Machine-learning estimates, not calculations

{"compound": "GeO2", "space_group": "P3121", "system": "Mn migration by the interstitial mechanism, α-quartz, charge 0", "method": "ML-estimated r²SCAN", "migration barrier [eV]": 0.43}